* Ni(111) deposited on SrF2(110): ML-r2SCAN+rVV10 with HSE06 band edges ΦBn 3.96 eV
* Ru(0001) deposited on MgCO3(10−14): ML-r2SCAN+rVV10 with HSE06 band edges ΦBn 2.67 eV
* Ni(001) deposited on AlF3(11−20): ML-r2SCAN+rVV10 with HSE06 band edges ΦBn 2.18 eV
* Mo(110) deposited on BaSO4(001): ML-r2SCAN+rVV10 with HSE06 band edges ΦBn 3.39 eV
* K(110) on HfSiO4(100) (zircon structure): ML-r2SCAN+rVV10 with HSE06 band edges ΦBn 1.52 eV
* Ni(111) deposited on ZnO(11−20): ML-r2SCAN+rVV10 with HSE06 band edges ΦBn 0.20 eV
* Na(110) deposited on Li2O(111): ML-r2SCAN+rVV10 with HSE06 band edges ΦBn 3.81 eV
* CuZn(110) deposited on NaCl(110): ML-r2SCAN+rVV10 with HSE06 band edges ΦBn 2.98 eV
* V(110) deposited on LaOCl(001): ML-r2SCAN+rVV10 with HSE06 band edges ΦBn 1.32 eV
* Al3Sc(111) deposited on MgGa2O4(001): ML-r2SCAN+rVV10 with HSE06 band edges ΦBn 0.85 eV
* CuAu(101) deposited on Sc2Si2O7(110): ML-r2SCAN+rVV10 with HSE06 band edges ΦBn 2.22 eV
* CuZn(110) deposited on MgGa2O4(001): ML-r2SCAN+rVV10 with HSE06 band edges ΦBn 1.69 eV
* Cu(111) deposited on β-silicon nitride-type Si3N4(10−10): ML-r2SCAN+rVV10 with HSE06 band edges ΦBn 3.70 eV
* Fe(110) on AlN(11−20) (wurtzite structure): ML-r2SCAN+rVV10 with HSE06 band edges ΦBn 2.76 eV
* Pt3Sn(111) deposited on ZnGa2O4(001): ML-r2SCAN+rVV10 with HSE06 band edges ΦBn 1.52 eV
* Ce(001) deposited on LiCl(001): ML-r2SCAN+rVV10 with HSE06 band edges ΦBn 2.34 eV
* Sn(100) deposited on SrO(001): ML-r2SCAN+rVV10 with HSE06 band edges ΦBn 2.02 eV
* Al(111) on Li2CO3(001) (zabuyelite structure): ML-r2SCAN+rVV10 with HSE06 band edges ΦBn 2.95 eV
* Mo(110) on YF3(111) (β-YF3 structure): ML-r2SCAN+rVV10 with HSE06 band edges ΦBn 3.65 eV
* Ru(0001) on BaF2(111) (fluorite structure): ML-r2SCAN+rVV10 with HSE06 band edges ΦBn 3.39 eV
* Pd(111) on Li2O(110) (antifluorite structure): ML-r2SCAN+rVV10 with HSE06 band edges ΦBn 4.14 eV
* CuPd(110) deposited on LiCl(001): ML-r2SCAN+rVV10 with HSE06 band edges ΦBn 4.14 eV
* Re(0001) deposited on LaOBr(001): ML-r2SCAN+rVV10 with HSE06 band edges ΦBn 1.42 eV
* Pd(111) deposited on BaWO4(101): ML-r2SCAN+rVV10 with HSE06 band edges ΦBn 3.23 eV